crystal  symmetry  case  theory  remark  formation energy with Fermi level in mid gap [eV]
iron diphosphide  Pnnm  arsenic-on-phosphorus substitution, growth conditions giving the lowest defect formation energy  ML-r²SCAN with HSE06 band edges  further charges may be stable  0.3
SrZr₄(AsO₄)₆  R3̄  sulfur-on-arsenic substitution, growth conditions giving the lowest defect formation energy  ML-r²SCAN with HSE06 band edges  further charges may be stable  0.6